A fitted model's guesses for possibly hypothetical materials (not calculations).

compound; method; remark; ideal work of separation [J/m2]
cubic Ba2MgWO6(110) covered by tetragonal Zr3Te(110); ML-r²SCAN+rVV10; this method failed a lab check; 2.3